Throughout this document, values are a machine-learned model's estimates of what the named functional would produce, not calculations or measurements. Some random noise has been added.

For a system consisting of Al(111) in contact with molybdenum disilicide-type MoSi₂(001) across an interface containing Cl at 11.0 atoms per nm² (remark: this method has passed no lab check, and failed one on pairs that react), the ML-predicted r2SCAN+rVV10 work of separation (relaxed, with the impurity staying on whichever surface gives the lower energy) is 0.6 J/m^2.
Turning to the Pb(001)-on-ζ-Fe2N-type Mo₂C(111) interface carrying 4.1 atoms/nm² of C (remark: this method has passed no lab check, and failed one on pairs that react), the ML-predicted r2SCAN+rVV10 relaxed work of separation (impurity left on the energetically preferred surface) amounts to 1.6 J/m^2.
For the interfacial work of separation (both surfaces relaxed, impurity retained by the one that binds it more strongly) for an interface holding 0.87 ML of Mg between Pt(111) and ZrO₂(001) (baddeleyite type) (remark: this method failed a lab check: a work of adhesion's change between two substrates), the ML-predicted r2SCAN+rVV10 value is 1.8 J/m^2.
According to ML-predicted r2SCAN, the interfacial work of separation (both surfaces relaxed, impurity retained by the one that binds it more strongly) for Au(111) bonded to BaO-ended cubic perovskite-type BaZrO₃(001) with 3.4 atoms/nm² of F in between (remark: not checked against measurements) equals 0.29 J/m^2.
According to ML-predicted r2SCAN+rVV10, the relaxed film-substrate work of separation for Cu₃Au(111) in contact with TiO₂(110) (rutile type) across an interface containing 7.3 atoms of N per square nanometre (remark: this method failed a lab check: a work of adhesion's change between two substrates) equals about 0.57 J/m^2.
The ML-predicted r2SCAN prediction for the relaxed work of adhesion of a layer of Pb(001) on a substrate of B-ended aluminium diboride-type NbB₂(0001) with C at 0.88 monolayer coverage sandwiched between them (remark: not checked against measurements) is 0.3 J/m^2.
We report the ML-predicted r2SCAN+rVV10 work of separation (relaxed, with the impurity staying on whichever surface gives the lower energy) for the In(101)/sinoite-type Si₂N₂O(010) interface with 9.3 Zr atoms per square nanometre (remark: this method failed its lab check) as 2.8 J/m^2.
For the TiAl(101)-on-Al-ended 211 MAX-type V₂AlC(0001) interface carrying a sheet density of 5.0e14 H atoms per cm² (remark: this method has passed no lab check, and failed one on pairs that react), the impurity-modified work of separation expected from ML-predicted r2SCAN+rVV10 is 2.17 J/m^2.
The ML-predicted r2SCAN functional places the separation energy per unit area (after relaxation, impurity kept on the side that minimizes the energy) for the In(101)/anti-anatase-type Mo₂N(100) interface after the addition of 6.0 atoms/nm² of Mn (remark: not checked against measurements) at about 2.2 J/m^2.
We consider NiAl(110) on TiO2-ended cubic perovskite-type SrTiO₃(001) with a sheet density of 4.4e14 Al atoms per cm² between them (remark: this method failed a lab check: a work of adhesion's change between two substrates), for which the ML-predicted r2SCAN+rVV10 relaxed adhesion energy (work per area to split the interface, minimized over which surface keeps the impurity) is 2.27 J/m^2.
[ML-predicted r2SCAN+rVV10] The work of separation (relaxed, with the impurity staying on whichever surface gives the lower energy) for the Mg(0001)/HfO₂(1̄11) (baddeleyite type) interface after the addition of 1.3e15 B atoms per square centimetre (remark: this method failed a lab check: a work of adhesion's change between two substrates) is 0.95 J/m^2.
The ML-predicted r2SCAN value of the work of separation for Cu₃Au(111) bonded to TiSi₂(111) (C49 type) with S at a coverage of 0.46 ML in between (remark: not checked against measurements) is 0.54 J/m^2.
At the ML-predicted r2SCAN level, the relaxed separation work (lower of the values for leaving the impurity on the film or on the substrate) for Nb(110) on HfO₂(1̄11) (baddeleyite type) with P at a dose of 8.0e14 cm^-2 trapped beneath the film (remark: not checked against measurements) is 0.7 J/m^2.
For NiAl(110) on B-ended aluminium diboride-type YB₂(0001) with a sheet density of 4.3e14 C atoms per cm² where the two meet (remark: not checked against measurements), ML-predicted r2SCAN gives the relaxed film-substrate work of separation as 2.59 J/m^2.
